Estimated by a model fitted to DFT

## I4/mmm Sr₃Ti₂O₇ (001) on an I4̄ ZnAl₂Se₄ (100) substrate
ML-estimated r2SCAN+rVV10 results
work of separation: 0.3 J/m²

## Be (0001) on a fluorite-type CeO₂ (110) substrate
ML-estimated r2SCAN+rVV10 results
remark: this method failed a lab check: a work of adhesion's change between two substrates
work of separation: 1.2 J/m²

## Al (001) on a Si-terminated FeSi-type CoSi (111) substrate
ML-estimated r2SCAN+rVV10 results
remark: this method has passed no lab check, and failed one on pairs that react
work of separation: 3.1 J/m²

## C2/m TaSb₂ (201̄) on a P4/mbm RbAlF₄ (001) substrate
ML-estimated r2SCAN+rVV10 results
remark: this method failed a lab check: work of separation
work of separation: 0.2 J/m²

## P6̄2m TaN (101̄1) on a Fm3̄m LiBr (110) substrate
ML-estimated r2SCAN+rVV10 results
remark: this method failed a lab check: work of separation
work of separation: 1.1 J/m²

## P4₂/mnm MgH₂ (100) on a Fm3̄m CdF₂ (110) substrate
ML-estimated r2SCAN+rVV10 results
work of separation: 1.6 J/m²

## I4/mmm Pa(110) on Fd-3m LaPt2(111)
ML-estimated r2SCAN+rVV10 results
work of separation: 3.4 J/m²

## P6̄m2 ZrTe (101̄0) on a Pnma La₂TiO₅ (001) substrate
ML-estimated r2SCAN+rVV10 results
remark: this method failed a lab check: work of separation
work of separation: 0.5 J/m²

## R3̄m Ba₂NF (011̄2) on a Cmcm CaSO₄ (100) substrate
ML-estimated r2SCAN+rVV10 results
work of separation: 0.4 J/m²

## Pm3̄m ThRh₃ (111) on a Pm3̄m ZrRh₃ (111) substrate
ML-estimated r2SCAN+rVV10 results
work of separation: 4.5 J/m²

## Fm3̄m Pb (100) on an I4/mmm Dy₂O₂Te (102) substrate
ML-estimated r2SCAN+rVV10 results
remark: this method failed a lab check: work of separation
work of separation: 0.6 J/m²

## Fm3̄m Cu (111) on a P6₃/mmc SrAgP (0001) substrate
ML-estimated r2SCAN+rVV10 results
remark: this method failed a lab check: work of separation
work of separation: 1.7 J/m²